Estimated by a model fitted to DFT

We ran ML-estimated r2SCAN on mobile interstitial S in the 0 charge state in HfO2 (polar orthorhombic) and found that its rate-limiting migration barrier is 0.92 eV.

When the Mn_Ti-Zn_Ti complex in rutile TiO2 is calculated with estimated HSE06 (remark: shallow levels aren't counted), the +3/+2 level below the conduction band minimum is 3.26 eV.

We ran estimated r2SCAN on the Br_O–V_O complex carrying total charge +3 in LiTaO3 (rhombohedral) and found that its hopping barrier for long-range diffusion is 2.16 eV.

We ran surrogate HSE06 on Na at an interstitial site and one As atom in place of a host Si atom on neighbouring sites in α-quartz SiO2 (remark: shallow levels aren't counted) and found that its ε(+1/0) − E_V is 3 eV.